In place of calculations or measurements, all entries below give a machine-learned model's estimate of what the named method would yield. Some random noise has been added.

With exchange and correlation described by surrogate HSE06, the total association energy (energy released when the vacancy and all dopants come together, all species neutral) for a cluster of one Mg and three As substituted next to a vacancy in Si (Fd-3m) is 7.5 eV.
Surrogate HSE06 puts the neutral-interstitial binding energy for a single Hf interstitial held at a complex of one vacancy and two Zn on adjoining lattice sites in Si at 2.9 eV.
The entry for Hf at an interstitial site paired with an interstitial B atom at nearest-neighbour distance in silicon records the surrogate HSE06 pair binding energy (neutral charge states, negative if unbound) as 2.0 eV.
The surrogate HSE06 result for the neutral binding energy (referenced to the two isolated neutral defects, positive if pairing is favoured) of the first-neighbour pair formed by the Ca-on-Ge substitution and a single Mn atom replacing Ge in germanium is about 1.5 eV.
Checked the surrogate HSE06 pairwise binding energy for Sc substituting for Si and the Cu interstitial side by side in silicon (remark: all defects neutral) and got 2.5 eV.
Next is the nearest-neighbour configuration of a single Ru atom replacing Si and one F atom in place of a host Si atom in Si, where surrogate HSE06 puts the binding energy (drop in energy from two distant neutral defects to one neutral pair) at 2.1 eV.
Going by surrogate HSE06, the defect-pair binding energy for the Ru-on-Ge substitution directly beside an extra W atom between lattice sites in germanium (remark: all defects neutral) should be 2.32 eV.
We consider Hf at a site normally held by Si paired with interstitial Li at nearest-neighbour distance in SiGe, for which the surrogate HSE06 neutral-pair binding energy (positive when the pair is more stable than its separate neutral parts) is 0.4 eV.
We report the surrogate HSE06 defect binding energy (pair and separate parts all uncharged, positive means bound) for substitutional P and an interstitial vanadium atom side by side in silicon as about 0.69 eV.
Within the surrogate HSE06 approximation, the defect binding energy (pair and separate parts all uncharged, positive means bound) for a pair of adjacent defects in SiGe, ordered as zinc blende (the real alloy is random) comprising the Cd-on-Ge substitution and Co on the Ge sublattice takes the value 0.50 eV.
Result for the Ga-on-Si substitution next to a single S interstitial in SiGe (F-43m) (remark: all defects neutral), surrogate HSE06 level, defect-pair binding energy: 0.6 eV.
The surrogate HSE06 functional places the neutral complex binding energy for a pair of adjacent defects in SiGe (F-43m) comprising W at a site normally held by Ge and the Li_Ge substitutional defect at 0.81 eV.
At the surrogate HSE06 level, the association energy (energy released on pairing, with all species neutral) for a pair of adjacent defects in Ge comprising a single Ni atom replacing Ge and interstitial Au is about 1.26 eV.
Modelling the vacancy-dopant cluster NAlV in Si (Fd-3m) (remark: all defects neutral) with surrogate HSE06, one finds that the total vacancy-dopant binding energy is about 4.2 eV.
For the nearest-neighbour pair of one O atom in place of a host Si atom and Ag on the Si sublattice in silicon (remark: all defects neutral), surrogate HSE06 gives the defect-pair binding energy as about 2.2 eV.
Applied to a complex of substitutional Cl and substitutional Se at nearest-neighbour separation in germanium (remark: all defects neutral), surrogate HSE06 gives the defect-defect binding energy as about 2.14 eV.
